Read every value below as a machine-learned estimate of what the stated method would give, not as a calculation or measurement. Some random noise has been added.

The table lists the ML-predicted r2SCAN work of separation after relaxation for NiAl(110) in contact with rhombohedral perovskite-type LaAlO3(10-10) across an interface containing 6.4e14 atoms/cm² of O (remark: not checked against measurements) as 1.3 J/m2.
Note that the ML-predicted r2SCAN relaxed work of adhesion for the TiAl(101)/CaO(001) (rock salt structure) boundary decorated with B at an areal density of 10.2 nm^-2 (remark: not checked against measurements) is about 0.90 J/m2.
The interfacial work of separation that ML-predicted r2SCAN+rVV10 assigns to RuAl(110) on WC-ended W2C(110) (ζ-Fe2N structure) with 1.3e15 atoms/cm² of C between them (remark: this method has passed no lab check, and failed one on pairs that react) is 3.2 J/m².
Based on ML-predicted r2SCAN, the relaxed separation work (lower of the values for leaving the impurity on the film or on the substrate) for the CuZn(110)/Ni2B(101) (CuAl2 structure) junction incorporating O impurities at 9.4e14 cm⁻² (remark: not checked against measurements) is estimated at 0.91 J/m².
The interfacial work of separation for In(101) on ZnO(11-20) (wurtzite structure) with H at a coverage of 0.50 ML trapped beneath the film (remark: this method failed a lab check: a work of adhesion's change between two substrates), according to ML-predicted r2SCAN+rVV10, is about 0.72 J/m2.
The ML-predicted r2SCAN value of the interfacial work of separation (both surfaces relaxed, impurity retained by the one that binds it more strongly) for the Bi(0001)/Sc-ended ScB2(0001) (aluminium diboride structure) boundary decorated with S at 1.43 monolayer coverage (remark: not checked against measurements) is about 0.3 J/m².
According to ML-predicted r2SCAN+rVV10, the relaxed separation work for a layer of Ni(001) on a substrate of zinc blende-type SiC(110) with 6.5 F atoms per square nanometre sandwiched between them (remark: this method failed its lab check) equals 1.68 J/m2.
If you need the work of separation for a film of Ag(111) on TaN-ended Ta2N(-12-11) (ε-Fe2N structure) with 3/4 ML of H at the interface (remark: this method has passed no lab check, and failed one on pairs that react), ML-predicted r2SCAN+rVV10 gives 1.2 J/m².
Within the ML-predicted r2SCAN+rVV10 approximation, the relaxed separation work (lower of the values for leaving the impurity on the film or on the substrate) for a film of Ru(0001) on SrO(110) (rock salt structure) with C at an areal density of 1.8 nm^-2 at the interface (remark: this method failed a lab check: a work of adhesion's change between two substrates) takes the value 1.6 J/m².
